# Properties predicted by machine learning for known or invented materials (not first-principles results)

1. Al₃YN₄ (Cm): ML-DFT (r2SCAN) mean electron effective mass 0.36 m_e
2. Be₄Ba₃Si₄B₄O₂₁ (Pc): ML-DFT (r2SCAN) mean electron effective mass 0.56 m_e
3. C₁₄H₁₆O₃La (R3): ML-r2SCAN+rVV10 mean electron effective mass 8.1 m_e
4. LaCuTa2O7Br (P4/mmm): ML-DFT (r2SCAN) mean electron effective mass 2.14 m_e
5. IrAg₂Sr₂O₆ (C2/m): ML-DFT (r2SCAN) mean electron effective mass 5.8 m_e
6. K₂ScCO₇P (P2₁/m): ML-DFT (r2SCAN) mean electron effective mass 8.4 m_e
7. BaB2C6 (Fmm2): ML-HSE06 with spin-orbit coupling where it matters, over all directions mean electron effective mass 0.31 m_e
8. BiAlK (P2₁/c): ML-DFT (r2SCAN) mean electron effective mass 0.46 m_e